These calculated values have been blurred a little, so none is exact.

We consider a hydrogen interstitial defect adjacent to the silicon vacancy (Hᵢ–V_Si) in beta-silicon nitride (remark: the host may rearrange around v_Si–H_i(+1); the host may rearrange around v_Si–H_i(0)), for which the approximate r2SCAN transition level above valence band (+1/0) is -0.13 eV.
The value we adopt for the approximate r2SCAN vacancy formation energy of migration of the Ru_Al–V_Al pair in aluminum (Al) is 0.36 eV.
If you need the binding energy (positive if they attract) (Hf_Al(-1) + v_O(0) → Hf_Al–v_O(-1)) for the oxygen vacancy adjacent to hafnium at the aluminum position (V_O–Hf_Al) in θ-aluminum oxide (C2/m), approximate r2SCAN gives 0.74 eV.
System: a cubic BP(110)/orthorhombic BaSiN₂(010) stack; functional: approximate r2SCAN+rVV10 with HSE06 band edges; valence offset (film less substrate): about -0.1 eV.
The approximate HSE06 value of the binding energy (positive if they attract) (between neutral defects) for a substitutional antimony impurity adjacent to a substitutional germanium impurity (Sb_Si–Ge_Si) in silicon (Si) is 0.21 eV.
For the binding energy (positive if they attract) (Si_Zr(+1) + Ti_Zr(0) → Si_Zr–Ti_Zr(+1)) for titanium at the zirconium position adjacent to silicon at the zirconium position (Ti_Zr–Si_Zr) in m-zirconium dioxide, the approximate r2SCAN value is 0.08 eV.
In the case of F in Rh at 550 K, the free energy of segregation to grain boundaries from approximate r2SCAN is -1.61 eV.
What does approximate HSE06 give for the segregation energy (from the interior of Si) of the hydrogen interstitial defect at the interface formed by Si₀.₅Ge₀.₅ on the (111) face of silicon (at a coverage of 1.95 × 10¹⁴ atoms cm⁻²) (remark: the alloy is an ordered stand-in)? about 0.0 eV.
With the approximate HSE06 functional, the transition level above valence band (0/-1) for sulfur at the oxygen position adjacent to sulfur at the oxygen position (S_O–S_O) in low quartz (silicon dioxide) (remark: at or just beyond a band edge in HSE06) works out to about 7.94 eV.
The approximate HSE06 number for the transition level below conduction band (0/-1) of Cl on C's site next to a vacancy of Si in 4H-SiC (P63mc) is 1.39 eV.
